Machine-learning estimates, not calculations

| crystal | functional | remark | work per unit area to separate the interface into two free surfaces [J m⁻²] |
|---|---|---|---|
| magnesium(10-10) [P63/mmc]/hafnium monosilicide (110) [Pnma] interface | surrogate r²SCAN+rVV10 | - | 1.79 |
| P6222 NbGe2(10-10) on Fm-3m Rb2PtCl6(110) | surrogate r²SCAN+rVV10 | this method failed a lab check: work of separation | 1.47 |
| BaNb7O9(001) [P4/mmm]/aluminum(111) [Fm-3m] interface | surrogate r²SCAN+rVV10 | - | 1.04 |
| titanium nitride (100) [Fm-3m]/nickel monoboride (111) [Cmcm] interface | surrogate r²SCAN+rVV10 | - | 1.8 |
| triiron silicide (110) [Fm-3m]/PdGa(110) [P213] interface | surrogate r²SCAN+rVV10 | - | 2.94 |
| titanium trialuminide (001) [I4/mmm]/Hf2Te(001) [C2/m] interface | surrogate r²SCAN+rVV10 | - | 2.06 |
| actinium dihydride (111) [Fm-3m]/iron palladium (101) [P4/mmm] interface | surrogate r²SCAN+rVV10 | - | 2.23 |
| iridium(111) [Fm-3m]/FeAl3Si2(110) [Pbcn] interface | surrogate r²SCAN+rVV10 | - | 4.87 |